Estimated by a model fitted to DFT

formula & theory & remark & interfacial work of separation [J/m²] \\
\hline
W(110) [Im-3m] grown on MgCu2(111) [Fd-3m] & estimated r²SCAN+rVV10 & - & 4.01 \\
interface between Ni(111) and Nb2C(0001) & estimated r²SCAN+rVV10 & this method has passed no lab check, and failed one on pairs that react & 5.29 \\
NiB(111) [Cmcm] grown on CuAl2(211) [I4/mcm] & estimated r²SCAN+rVV10 & - & 2.71 \\
Pm-3m Ti3AlN(100) on I4/mcm Fe2B(001) & estimated r²SCAN+rVV10 & - & 4.39 \\
AlAs(110) [F-43m] grown on CuAlS2(101) [I-42d] & estimated r²SCAN+rVV10 & - & 0.96 \\
Al(111) on Ti-ended Ti2AlN(0001) (211 MAX structure) & estimated r²SCAN+rVV10 & this method has passed no lab check, and failed one on pairs that react & 3.99 \\
BaMoO3(100) [Pm-3m] grown on Co2MnAl(100) [Fm-3m] & estimated r²SCAN+rVV10 & - & 4.08 \\
I-42m Cu2HgGeS4(110) on I-42d CuGaS2(110) & estimated r²SCAN+rVV10 & - & 0.98 \\
YH2(110) [Fm-3m] grown on NbB2(0001) [P6/mmm] & estimated r²SCAN+rVV10 & - & 2.44 \\
Nb3Te(110) [Pm-3n] grown on Ta2AlC(0001) [P63/mmc] & estimated r²SCAN+rVV10 & - & 4.62 \\
NbRuSb(100) [F-43m] grown on Ba2PdF6(100) [Cmce] & estimated r²SCAN+rVV10 & - & 1.39 \\
Cmcm ZrGe2(001) on P-3m1 Sb2Te(0001) & estimated r²SCAN+rVV10 & - & 0.74 \\
Sr3SnO(100) [Pm-3m] grown on Bi2Te2Se(0001) [R-3m] & estimated r²SCAN+rVV10 & this method failed a lab check: work of separation & 1.1 \\
P63/mmc Hf(10-10) on I4/mmm Ca4Sb2O(001) & estimated r²SCAN+rVV10 & this method failed a lab check: work of separation & 1.5 \\
Ba3In2O6(001) [I4/mmm] grown on PrN(100) [Fm-3m] & estimated r²SCAN+rVV10 & - & 0.72 \\
Ti2GaC(0001) [P63/mmc] grown on BiFeO3(11-20) [R3c] & estimated r²SCAN+rVV10 & this method failed a lab check: work of separation & 4.77 \\